P4/mbm Nb3B2 (100)/Ia-3 Gd2O3 (110)
functional: ML-r2SCAN+rVV10
remark: this method failed a lab check
work per unit area to separate the interface into two free surfaces: 2.19 J m-2

amorphous Si43Bi39Mg18 oxide
functional: ML-r2SCAN
remark: a learned potential made the glass
DC dielectric constant: 12.7

Be3Sc2Th3O12 (Ia-3d), neutral O vacancy, O-rich
functional: ML-r2SCAN
formation enthalpy: 6.90 eV

GaInO3 (R-3), F atom occupying an O lattice site
functional: ML-HSE06
remark: further charges may be stable
(1+/0) level relative to the valence band maximum: 3.42 eV

Ba4Ga8O19Ra4 (Cm), for T = 300 K
functional: ML-r2SCAN
lattice thermal conductivity κ_l in the absence of isotopic disorder: 1.21 W/mK

hcp Mo, dilute-limit Ru incorporation
functional: ML-r2SCAN
heat of solution ΔH_sol from the pure element: 0.24 eV

Au2PPd8 (Immm)
functional: ML-HSE06
predicted band gap: 0.00 eV

B2C2Mg (Pnnm), for T = 300 K
functional: ML-r2SCAN
lattice thermal conductivity κ_l in the absence of isotopic disorder: 52 W/mK

amorphous Al0.7Si0.3ON0.43 on Si3Ge
functional: ML-r2SCAN with hybrid band edges
remark: a learned potential made the glass; this method failed a lab check
electron barrier height: 1.87 eV

GaH8N4Rb (P4/n)
functional: ML-HSE06
predicted band gap: 4.66 eV

Nb5W2 (R-3m)
functional: ML-PBEsol
intrinsic resistivity at 300 K: 12.1 μΩ cm

junction between AlSb0.125As0.875 and GaP0.1875As0.8125, pseudomorphic on AlAs0.77Sb0.23(110)
functional: ML-HSE06 + spin-orbit coupling
remark: this method failed a lab check
conduction band step from AlAs0.875Sb0.125 to GaAs0.8125P0.1875: -0.41 eV